{"formula": "junction between Ca0.5Pb0.5SnO3 and Na0.5Ag0.5SbO3 on CaTiO3(001)", "xc": "an ML model of a dielectric-dependent hybrid with spin–orbit coupling", "remark": "this method failed a lab check", "conduction band offset (second layer relative to the first layer) [eV]": -2.16}
{"formula": "junction between PbZrO3 and KTaO3 on YGaO3(001)", "xc": "an ML model of a dielectric-dependent hybrid with spin–orbit coupling", "remark": "this method failed a lab check", "conduction band offset (second layer relative to the first layer) [eV]": -0.49}
{"formula": "junction between PbHf0.5Sn0.5O3 and Ba0.5Pb0.5HfO3 on BiScO3(001)", "xc": "an ML model of a dielectric-dependent hybrid with spin–orbit coupling", "remark": "this method failed a lab check", "conduction band offset (second layer relative to the first layer) [eV]": 0.61}
{"formula": "junction between La0.5Bi0.5Sc0.75In0.25O3 and CaSnO3 on Ba0.5Pb0.5HfO3(001)", "xc": "an ML model of a dielectric-dependent hybrid with spin–orbit coupling", "remark": "this method failed a lab check", "conduction band offset (second layer relative to the first layer) [eV]": -0.97}
{"formula": "junction between PbTiO3 and PbSnO3 on SrTiO3(001)", "xc": "an ML model of a dielectric-dependent hybrid with spin–orbit coupling", "remark": "this method failed a lab check", "conduction band offset (second layer relative to the first layer) [eV]": 0.24}
{"formula": "junction between Sr0.5Pb0.5SnO3 and Ba0.5Sr0.5Hf0.75Ti0.25O3 on BaZr0.5Ti0.5O3(001)", "xc": "an ML model of a dielectric-dependent hybrid with spin–orbit coupling", "remark": "this method failed a lab check", "conduction band offset (second layer relative to the first layer) [eV]": 0.80}
{"formula": "junction between KTa0.75Sb0.25O3 and KNbO3 on La0.5Y0.5AlO3(001)", "xc": "an ML model of a dielectric-dependent hybrid with spin–orbit coupling", "remark": "this method failed a lab check", "conduction band offset (second layer relative to the first layer) [eV]": -0.97}
{"formula": "KTa0.75Sb0.25O3/PbTiO3 on BaSnO3(001)", "xc": "an ML model of a dielectric-dependent hybrid with spin–orbit coupling", "remark": "this method failed a lab check", "conduction band offset (second layer relative to the first layer) [eV]": -0.29}
{"formula": "β-Al1.5In0.25Ga0.25O3/β-Al1.25In0.5Ga0.25O3 on β-Al1.5Ga0.5O3(010)", "xc": "an ML model of a dielectric-dependent hybrid with spin–orbit coupling", "remark": "this method failed a lab check", "conduction band offset (second layer relative to the first layer) [eV]": -0.69}
{"formula": "junction between β-Ga2O3 and β-Al1.25In0.5Ga0.25O3 on β-Al0.5In0.25Ga1.25O3(010)", "xc": "an ML model of a dielectric-dependent hybrid with spin–orbit coupling", "remark": "this method failed a lab check", "conduction band offset (second layer relative to the first layer) [eV]": 0.43}
{"formula": "junction between β-In0.5Ga1.5O3 and β-AlIn0.5Ga0.5O3 on β-Ga2O3(010)", "xc": "an ML model of a dielectric-dependent hybrid with spin–orbit coupling", "remark": "this method failed a lab check", "conduction band offset (second layer relative to the first layer) [eV]": 0.54}
{"formula": "junction between β-In0.5Ga1.5O3 and β-Al0.25Ga1.75O3 on β-Al1.5Ga0.5O3(010)", "xc": "an ML model of a dielectric-dependent hybrid with spin–orbit coupling", "remark": "this method failed a lab check", "conduction band offset (second layer relative to the first layer) [eV]": 0.90}